Surrogate-model predictions

When F-43m ScNiSb(110) on C2/m BaBiO3(111) is calculated with ML-r2SCAN+rVV10, the work of separation W_sep is 3.01 J m-2. We ran ML-r2SCAN+rVV10 on a TiN(001) coating on ZnF2(110) (remark: this method failed a lab check: a work of adhesion's change between two substrates) and found that its work of separation W_sep is 1.05 J m-2. When TiGe2(111) with a CoSn(20-21) overlayer is calculated with ML-r2SCAN+rVV10, the work of separation W_sep is 2.69 J m-2. When BaZnO2(01-12) with a Cr(110) overlayer is calculated with ML-r2SCAN+rVV10 (remark: this method failed a lab check: work of separation), the work of separation W_sep is 2.3 J m-2. We ran ML-r2SCAN+rVV10 on SnTe(110) with an YZn(100) overlayer (remark: this method failed a lab check: work of separation) and found that its work of separation W_sep is 2.13 J m-2. When MgTa2O6(101) with an AlF3(01-12) overlayer is calculated with ML-r2SCAN+rVV10, the work of separation W_sep is 1.73 J m-2. When cubic GaN(111)A with an IrGe4(0001) overlayer is calculated with ML-r2SCAN+rVV10 (remark: this method failed a lab check: work of separation), the work of separation W_sep is 2.86 J m-2. We ran ML-r2SCAN+rVV10 on Cr2AlC(0001) with an Ir(111) overlayer and found that its work of separation W_sep is 6.2 J m-2.